Estimates for ideal, clean interfaces

Crystal & Theory & Remark & Work of separation [J/m2] \\
\hline
AlB2-type YSi2(11-20)/MgTe2O5(010) interface & estimated r2SCAN+rVV10 & this method failed a lab check: work of separation & 0.89 \\
Hf(0001) on a Sr2TiO4(001) substrate & estimated r2SCAN+rVV10 & this method failed a lab check: a work of adhesion's change between two substrates & 1.67 \\
Ga(010) on an IrO2(110) substrate & estimated r2SCAN+rVV10 & this method has passed no lab check, and failed one on pairs that react & 2.61 \\
TbZn(100)/NdZn(111) interface & estimated r2SCAN+rVV10 & - & 2.83 \\